Neural-network predictions for materials that may not exist

We ran ML-r²SCAN with HSE06 band edges on Ca-site Pr in gittinsite (CaZrSi2O7) (remark: further charges may be stable; 4f levels left out) and found that its (0/1+) thermodynamic transition level above the valence band edge is 5.25 eV.